Estimates, from a fitted model

Columns: ML-estimated band gap [electron volts]; ML-estimated thermal conductivity [W/(m K)]
Fe2BAs3O12 = 3.07 4.63
In2HfCl6 = 3.77 0.69
K0.25Rb0.75As2F7 = 5.77 0.88
WZn3N4 = 2.73 10.8
MgGe2HgAs4 = 0.78 2.68
BaNiB6TeH11 = 3.06 1.97
SrPdI4O12 = 1.91 1.31
PdGeSe4 = 1.19 5.3
CPO2N0.9B0.1F2 = 5.04 2.47
Gd3As0.2Nb0.8O7 = 4.03 1.00
Cs3As0.08P0.92W3O13 = 3.36 1.13
RbSmTe2 [R-3m] = 2.21 1.49
Sr1.6Ca0.4ZnMoO6 = 2.73 2.06
Gd2S0.4Se0.6O2 = 3.64 3.82
Ti0.99V0.01O2 = 3.18 7.4
Pd0.95Cu0.05Cl2 = 1.91 3.90